Estimated by a model fitted to DFT

With ML-predicted r²SCAN+rVV10, we obtain for a film of ZrSiS(001) [P4/nmm] on V$_{5}$Si$_{3}$(110) [I4/mcm] a work of separation of 1.88 J/m².